Estimates, from a fitted model

Columns: ML-estimated bulk modulus [GPa]; ML-estimated thermal conductivity [W/(cm K)]; ML-estimated linear expansion coefficient [ppm/K]; ML-estimated Debye temperature [kelvins]
Al$_{2}$B = 114 1.64 14.0 630
Na$_{5}$PrO$_{4}$ = 61 0.0297 21.7 430
Mn$_{2.43}$Fe$_{0.47}$Ca$_{0.03}$Sr$_{0.09}$Al$_{1.98}$Si$_{3}$O$_{12}$ = 177 0.0425 5.9 720
LuAsS4 = 42.2 0.0232 11.1 240
KAl$_{2}$As$_{2}$Na$_{5}$O$_{11}$ = 61 0.0192 14.9 450
Hg$_{0.96}$Be$_{0.04}$Te = 43.3 0.0118 5.8 140
Dy$_{2}$NiO$_{4}$ = 156 0.0308 10.9 380
LaCrOTe$_{2}$ = 62 0.0153 13.0 230